Estimated by a model fitted to DFT

According to ML-r2SCAN+rVV10, TiAl(101) on MgO(110) (rock salt structure) (remark: this method failed a lab check: a work of adhesion's change between two substrates) has a work of separation of 1.92 J/m².
According to ML-r2SCAN+rVV10, the thorium monoselenide (100) [Fm-3m]/V3B4(001) [Immm] interface has a work of separation of 2.51 J/m².
According to ML-r2SCAN+rVV10, C2/m Hf2Te(001) on P21/c LaTaO4(001) (remark: this method failed a lab check: work of separation) has a work of separation of 1.03 J/m².
According to ML-r2SCAN+rVV10, the molybdenum dioxide (100) [P2_1/c]/NbGa3(101) [I4/mmm] interface has a work of separation of 1.95 J/m².
At the ML-r2SCAN+rVV10 level, the Zr2Ni(101) [I4/mcm]/silver(100) [Fm-3m] interface shows a work of separation of 2.65 J/m².
At the ML-r2SCAN+rVV10 level, the manganese(II) fluoride (100) [P4_2/mnm]/magnesium antimonate (101) [P4_2/mnm] interface shows a work of separation of 1.47 J/m².
According to ML-r2SCAN+rVV10, Fm-3m CaS(100) on Cmce Ba5Sb4(100) has a work of separation of 0.49 J/m².
At the ML-r2SCAN+rVV10 level, the titanium carbide (100) [Fm-3m]/titanium monosilicide (210) [Pnma] interface shows a work of separation of 2.3 J/m².